Estimates only: a machine-learned model predicted what each named method would give, and no value below is a calculation or measurement. Some random noise has been added.

The ML-r2SCAN meta-GGA impurity-modified work of separation for the platinum(001)/bismuth oxychloride (001) boundary decorated with magnesium at a dose of 1.3e15 cm^-2 (remark: not checked against measurements) is 0.5 J/m2.
Result for interstitial manganese at the palladium monosilicide (MnP type)/germanium(001) interface (remark: an idealized interface), ML-r2SCAN meta-GGA level, minimum segregation energy (interface minus semiconductor interior, at the most favourable site): -2.1 eV.
In the ML-HSE06 hybrid DFT description of the vacancy-centred Al2V cluster in Si-I with the niobium interstitial attached (remark: all defects neutral), the stepwise interstitial binding energy is about 2.2 eV.
Note that the ML-r2SCAN meta-GGA segregation energy (best interface site versus semiconductor bulk, negative values favour pile-up) for a single scandium interstitial at the boundary between silicon(111) and a film of cobalt disilicide (fluorite type) (remark: an idealized interface) is about -1.0 eV.
For chlorine at the oxygen position adjacent to hafnium at the magnesium position (ClO–HfMg) in MgO (Fm$\bar{3}$m), the E$_b$ (positive = bound) for neutral pair from neutral constituents at the ML-HSE06 hybrid DFT level of theory is about -1.00 eV.
For a system consisting of the silver(111)/titanium nitride (110) interface with hydrogen at a coverage of 1/3 ML (remark: not checked against measurements), the ML-r2SCAN meta-GGA work of separation (relaxed separated slabs minus the joined interface, per unit area, with the impurity on its preferred side) is 1.2 J/m2.
Here the interfacial dopant segregation energy for the cobalt interstitial placed at the amorphous Hf$_{0.5}$Zr$_{0.5}$O$_{1.45}$N$_{0.36}$-on-silicon(001) interface (remark: an idealized interface; a learned potential made the glass) is given by ML-r2SCAN meta-GGA as -0.6 eV.
The ML-HSE06 hybrid DFT binding energy (positive if they attract) (between neutral defects) for a substitutional Sb atom next to a substitutional Cu atom in diamond-cubic Ge (Fd-3m) is 1.2 eV.
For reference, the ML-HSE06 hybrid DFT association energy (neutral pair from neutral constituents, positive means attraction) for a rhenium substitutional on silicon adjacent to a lanthanum substitutional on silicon (Re$_{Si}$–La$_{Si}$) in zinc-blende Si$_{0.5}$Ge$_{0.5}$ (an ordered alloy) is 1.2 eV.
For the bulk-to-interface transfer energy (dopant energy at the best interface site minus that in the semiconductor) for substitutional magnesium on the Si site at the junction of PdSn$_3$ (relaxed from COD 1536193) and silicon(110) (remark: an idealized interface), the ML-r2SCAN meta-GGA value is about -2.8 eV.
The interfacial segregation energy that ML-r2SCAN meta-GGA assigns to interstitial platinum sitting between the zirconium monosilicide (FeB type) film and the germanium(001) surface (remark: an idealized interface) is -2.4 eV.
When lead(001) on dimolybdenum carbide (101) with 8.6 atoms of boron per square nanometre between them (remark: this method has passed no lab check, and failed one on pairs that react) is treated with ML-r2SCAN+rVV10, the relaxed separation work (lower of the values for leaving the impurity on the film or on the substrate) is 1.0 J/m2.
The ML-HSE06 hybrid DFT number for the interstitial trapping energy of the copper interstitial bound to a complex of one vacancy and three P on adjoining lattice sites in diamond-cubic Ge (Fd-3m) (remark: all defects neutral) is 4.1 eV.
Within ML-HSE06 hybrid DFT, the association energy (neutral pair from neutral constituents, isolated defects minus complex) for the Li-Sc pair (Liᵢ–Sc(In)) in InP comes to 0.6 eV.
With the ML-HSE06 hybrid DFT functional, the E_b for neutral pair from neutral constituents (isolated defects minus complex) for the (Sr_La + Ti_Al) complex in rhombohedral LaAlO3 works out to 4.35 eV.
